compound & functional & remark & formation energy [eV/atom] \\
\hline
non-crystalline Ge34Si8Te58 & ML-r2SCAN+D3 & a learned potential made the glass & 0.05 \\
non-crystalline Si0.43Y0.29Al0.28O1.063N0.434 & ML-r2SCAN & a learned potential made the glass & -2.65 \\
non-crystalline Ge0.62Sr0.29Al0.09O1.405N0.174 & ML-r2SCAN & a learned potential made the glass & -2.32 \\
amorphous Si67Al18Y15 oxynitride with 12% N & ML-r2SCAN & a learned potential made the glass & -2.82 \\
non-crystalline Ge0.89Y0.07Sr0.04O1.238N0.458 & ML-r2SCAN & a learned potential made the glass & -1.76 \\
non-crystalline 32.9Al2O3–60.1SiO2–7Sc2O3 (mol%) & ML-r2SCAN & a learned potential made the glass & -3.08 \\
amorphous Al43Ta32Si25 oxide & ML-r2SCAN & a learned potential made the glass & -3.00 \\
non-crystalline Ge19Si10Se71 & ML-r2SCAN+D3 & a learned potential made the glass & -0.22 \\
non-crystalline 98SiO2–2Al2O3 (mol%) & ML-r2SCAN & a learned potential made the glass & -2.92 \\
non-crystalline As16Si9Se59Te16 & ML-r2SCAN+D3 & a learned potential made the glass & -0.08 \\
non-crystalline As24Ga9Ge5S62 & ML-r2SCAN+D3 & a learned potential made the glass & -0.21 \\
non-crystalline 43.4SiO2–36.1MgO–12.7Sc2O3–7.8Al2O3 (mol%) & ML-r2SCAN & a learned potential made the glass & -3.12 \\
non-crystalline Sb20As20S60 & ML-r2SCAN+D3 & a learned potential made the glass & -0.13 \\
non-crystalline Si24Ge19Sb17S26As14 & ML-r2SCAN+D3 & a learned potential made the glass & -0.11 \\
non-crystalline As33S10Se39Te18 & ML-r2SCAN+D3 & a learned potential made the glass & 0.01 \\
non-crystalline Sb18Ga5Se77 & ML-r2SCAN+D3 & a learned potential made the glass & -0.09 \\
amorphous Ge18S53Te29 & ML-r2SCAN+D3 & a learned potential made the glass & -0.10 \\
non-crystalline 83SiO2–17TiO2 (mol%) & ML-r2SCAN & a learned potential made the glass & -2.94 \\
non-crystalline 46.2Al2O3–46.2SiO2–7.7Y2O3 (mol%) & ML-r2SCAN & a learned potential made the glass & -3.13 \\
amorphous Ge18Al20As62 & ML-r2SCAN+D3 & a learned potential made the glass & -0.49 \\
non-crystalline Si21As79 & ML-r2SCAN+D3 & a learned potential made the glass & -0.10 \\
non-crystalline Ge56Se38Te6 & ML-r2SCAN+D3 & a learned potential made the glass & -0.06 \\
non-crystalline Si0.54La0.37Ti0.09O1.556N0.173 & ML-r2SCAN & a learned potential made the glass & -3.07 \\
non-crystalline Ga26Sb18Ge4Te52 & ML-r2SCAN+D3 & a learned potential made the glass & -0.17 \\